## amorphous germanium-silicon-arsenic-sulfur (33 at.% Ge, 15 at.% Si, 32 at.% As and 20 at.% S)
an ML model of a learned potential results
ρ_mass: 3.92 g/cm³

## amorphous Al56Si44 oxynitride with 38% N
an ML model of a learned potential results
ρ_mass: 2.85 g/cm³

## amorphous Sb35Ge12S53
an ML model of a learned potential results
ρ_mass: 3.97 g/cm³

## amorphous germanium-arsenic-tellurium-selenium (9 at.% Ge, 28 at.% As, 34 at.% Te and 29 at.% Se)
an ML model of a learned potential results
ρ_mass: 4.79 g/cm³

## amorphous Al64Si36 oxynitride with 17% N
an ML model of a learned potential results
ρ_mass: 2.77 g/cm³

## amorphous Si32.7Ta2.8O48.3N16.1
an ML model of a learned potential results
ρ_mass: 2.96 g/cm³

## amorphous arsenic-tellurium (28 at.% As and 72 at.% Te)
an ML model of a learned potential results
ρ_mass: 5.59 g/cm³

## amorphous Sb18Si4Te60Se18
an ML model of a learned potential results
ρ_mass: 5.53 g/cm³